Surrogate-model predictions

{"compound": "wurtzite GaN", "space_group": "P63mc", "system": "manganese atom occupying a gallium site next to titanium on the gallium site", "method": "ML-estimated HSE06", "charge-neutral pair binding energy [eV]": 1.92}
{"compound": "silicon", "system": "one Co atom in an interstitial position in the first coordination shell of Te substituting for Si", "method": "ML-estimated HSE06", "binding energy of the pair in charge state 0 [eV]": 0.45}
{"compound": "4H-SiC", "system": "nearest-neighbor pair of interstitial H and a Ge atom occupying a Si site", "method": "estimated HSE06", "binding energy (positive if they attract) (Ge_Si(0) + H_i(-1) → Ge_Si–H_i(-1)) [eV]": -0.02}
{"compound": "θ-Al2O3", "system": "Ni_Al substitutional defect in the first coordination shell of the Ag_Al substitutional defect", "method": "ML-predicted HSE06", "stabilization energy of the pair in Ag_Al(-1) + Ni_Al(0) → Ag_Al–Ni_Al(-1) [eV]": 0.53}
{"compound": "β-Si3N4", "space_group": "P63/m", "system": "Ge_Si-C_i pair", "method": "surrogate HSE06", "energy released by the reaction Ge_Si(0) + C_i(0) → Ge_Si–C_i(0) [eV]": 0.27}
{"compound": "alpha-quartz GeO2", "space_group": "P3121", "system": "fluorine substituting for oxygen beside calcium replacing a germanium atom", "method": "estimated HSE06", "fixed-charge binding energy (q = +1) [eV]": 1.78}
{"compound": "zinc-blende ZnS", "system": "substitutional Cl on the S sublattice next to Cl replacing a S atom", "method": "ML-estimated HSE06", "binding energy associated with Cl_S(+1) + Cl_S(+1) + 2 e⁻ → Cl_S–Cl_S(0) [eV]": 0}
{"compound": "HfZrO4", "space_group": "Pc", "system": "single C atom replacing O as a nearest neighbour of the Li_i defect, an ordered alloy", "method": "estimated HSE06", "binding energy (attraction positive) for C_O(-2) + Li_i(-1) → C_O–Li_i(-3) [eV]": 0.14}